- NiCo3(PO4)4 (space group Pm, monoclinic): ML-r2SCAN+U effective hole mass 3.9 mₑ
- ZnInGaSeS3 (space group P1, triclinic): ML-r²SCAN effective hole mass 0.92 mₑ
- Sr4SiP4 (space group P-43n): ML-r²SCAN effective hole mass 1.69 mₑ
- C18H16N4O (space group C2/c, monoclinic): ML-r2SCAN+rVV10 effective hole mass 8.8 mₑ